Values estimated by a neural network for materials that may not exist (not simulated directly).

* BeO(101̄0)/cubic ZrO₂(110) heterostructure: ML-r²SCAN+rVV10 with HSE06 band edges valence offset (film less substrate) -0.64 eV
* Pa-3 MgTe2(100) on P4/nmm BiOCl(001): ML-r²SCAN+rVV10 with HSE06 band edges valence offset (film less substrate) 2.89 eV
* KF(100)/Ag₂BaSnS₄(001) heterostructure: ML-r²SCAN+rVV10 with HSE06 band edges valence offset (film less substrate) -3.33 eV
* LaN(100)/hexagonal BN(0001) heterostructure: ML-r²SCAN+rVV10 with HSE06 band edges valence offset (film less substrate) 3.63 eV
* Li₂PdO₂(001)/K₂HgO₂(001) heterostructure, coincidence cell 2: ML-r²SCAN+rVV10 with HSE06 band edges valence offset (film less substrate) 1.15 eV
* Na₂O(111)/cubic ZnS(110) heterostructure: ML-r²SCAN+rVV10 with HSE06 band edges valence offset (film less substrate) 2.03 eV
* LiOH(001)/NdRhO₃(100) heterostructure: ML-r²SCAN+rVV10 with HSE06 band edges (remark: 4f levels left out) valence offset (film less substrate) -2.29 eV
* SnSe(010) [Cmcm]/BaF₂(111) heterostructure: ML-r²SCAN+rVV10 with HSE06 band edges valence offset (film less substrate) 5.00 eV
* CaGeN₂(001)/BaSnF₆(112̄0) heterostructure: ML-r²SCAN+rVV10 with HSE06 band edges valence offset (film less substrate) 5.60 eV
* NdRhO₃(011)/Zn₂SnO₄(101) [spinel (111)] heterostructure: ML-r²SCAN+rVV10 with HSE06 band edges (remark: 4f levels left out) valence offset (film less substrate) 1.25 eV
* InNbO₄(110)/Na₂S(111) heterostructure: ML-r²SCAN+rVV10 with HSE06 band edges valence offset (film less substrate) -1.87 eV
* TlInSe₂(211)/Si(110) heterostructure, coincidence cell 2: ML-r²SCAN+rVV10 with HSE06 band edges valence offset (film less substrate) -0.28 eV
* CsAgO(100)/SiGe(110) heterostructure: ML-r²SCAN+rVV10 with HSE06 band edges valence offset (film less substrate) -1.02 eV
* RuSi(100)/Sr₄P₂O(001) heterostructure: ML-r²SCAN+rVV10 with HSE06 band edges valence offset (film less substrate) 0.70 eV
* As₂Te₃(001)/ScAlN₂(010) [wurtzite (10-10)] heterostructure: ML-r²SCAN+rVV10 with HSE06 band edges valence offset (film less substrate) 1.42 eV
* Bi₂O₂Te(101)/HoNiSb(110) heterostructure: ML-r²SCAN+rVV10 with HSE06 band edges (remark: 4f levels left out) valence offset (film less substrate) -0.75 eV
* Pnnm Bi2O2S(021) on F-43m GaAs(111)A, fit 2: ML-r²SCAN+rVV10 with HSE06 band edges valence offset (film less substrate) -1.48 eV
* HgCdTe₂(100) [zincblende (110)]/AlP(110) heterostructure: ML-r²SCAN+rVV10 with HSE06 band edges valence offset (film less substrate) 0.78 eV
* Ge₂ON₂(110)/La₂Hf₂O₇(110) heterostructure: ML-r²SCAN+rVV10 with HSE06 band edges valence offset (film less substrate) 0.32 eV
* tetragonal ZrO₂(101)/TbN(100) heterostructure: ML-r²SCAN+rVV10 with HSE06 band edges (remark: 4f levels left out) valence offset (film less substrate) -2.90 eV
* LaOBr(001)/Sr₂NI(101̄4) heterostructure: ML-r²SCAN+rVV10 with HSE06 band edges valence offset (film less substrate) -3.72 eV
* YScO₃(110)/Ge(100) heterostructure: ML-r²SCAN+rVV10 with HSE06 band edges valence offset (film less substrate) -3.54 eV
* PbS(111)/Ge₄As₂Te₇(0001) heterostructure: ML-r²SCAN+rVV10 with HSE06 band edges valence offset (film less substrate) 0.21 eV
* I-42m Ag2BaGeS4(001) on Fd-3m Si(111): ML-r²SCAN+rVV10 with HSE06 band edges valence offset (film less substrate) -0.31 eV
* Pnma P2O5(100) on Fd-3m CoAl2O4(111): ML-r²SCAN+rVV10 with HSE06 band edges valence offset (film less substrate) -5.17 eV
* GeSe(100)/cubic ZnS(111)A heterostructure, coincidence cell 2: ML-r²SCAN+rVV10 with HSE06 band edges valence offset (film less substrate) 0.90 eV
* AgAlTe₂(101)/CuBr(111)A heterostructure: ML-r²SCAN+rVV10 with HSE06 band edges valence offset (film less substrate) 0.11 eV
* Na₂HgO₂(110)/hexagonal MoTe₂(0001) heterostructure, coincidence cell 2: ML-r²SCAN+rVV10 with HSE06 band edges valence offset (film less substrate) -0.81 eV
* CdCl₂(0001)/AgIn₅Se₈(001) heterostructure: ML-r²SCAN+rVV10 with HSE06 band edges valence offset (film less substrate) -2.93 eV
* ScN(100)/SrSe(100) heterostructure: ML-r²SCAN+rVV10 with HSE06 band edges valence offset (film less substrate) 0.87 eV
* I-42d ZnGeAs2(110) on P63mc BeO(11-20): ML-r²SCAN+rVV10 with HSE06 band edges valence offset (film less substrate) 3.92 eV
* Pnna GeAsSe(001) on Fd-3m Si(100): ML-r²SCAN+rVV10 with HSE06 band edges valence offset (film less substrate) -0.54 eV